Estimated by a model fitted to DFT

NiSi2 in Fm-3m, K migration by the vacancy mechanism, fluorite-type, on Si's site, paired with a vacancy of Si by ML-estimated r2SCAN -> migration barrier 2.07 eV
hexagonal GaN, chromium–lithium defect pair (Crᵢ–Liᵢ) by estimated HSE06 -> Eb for EF at the CBM (positive means attraction) 0.43 eV
diamond cubic Si in No. 227, chromium–lithium defect pair (Crᵢ–Liᵢ) by ML-estimated HSE06 -> Eb for neutral pair from neutral constituents (positive means attraction) 0.34 eV
GaSb-I, chlorine–tellurium defect pair (ClSb–TeSb) by ML-HSE06 -> Eb for (Cl_Sb–Te_Sb)[+1] formed from Cl_Sb[0] + Te_Sb[+1] (positive means attraction) 0.34 eV
CuAu-I ordered InGaAs2 in P-4m2, Mn on Ga's site next to Zr on Ga's site, an ordered alloy by ML-HSE06 -> Eb for (Mn_Ga–Zr_Ga)[0] formed from Mn_Ga[-1] + Zr_Ga[+1] (positive means attraction) 0.35 eV
3C-SiC, oxygen–palladium defect pair (OSi–PdC) by ML-estimated HSE06 (remark: shallow levels aren't counted) -> double acceptor level (-1/-2) below Ec 0.06 eV
h-BN in No. 194, lutetium–magnesium defect pair (LuB–MgB) by ML-estimated HSE06 (remark: shallow levels aren't counted) -> acceptor level (0/-1) above Ev 2.55 eV
cubic diamond (C), sulfur–sodium defect pair (S_C–Naᵢ) by surrogate HSE06 -> Eb for EF at the CBM (positive means attraction) 3.01 eV
rock-salt MgO, carbon–scandium defect pair (CMg–ScMg) by estimated HSE06 (remark: shallow levels aren't counted) -> transition level (+3/+1) above Ev 3.79 eV
monoclinic HfO₂ in No. 14, lithium–manganese defect pair (Liᵢ–Mnᵢ) by ML-HSE06 (remark: shallow levels aren't counted) -> double acceptor level (-1/-2) above Ev 5.61 eV
alpha-quartz SiO2 in P3221, C on Si's site next to interstitial Be by ML-estimated HSE06 (remark: shallow levels aren't counted) -> transition level (0/-2) above Ev 7.31 eV
monoclinic ZrO₂ in No. 14, interstitial tellurium diffusion, 2+ charge state by ML-predicted r2SCAN -> migration barrier 2.41 eV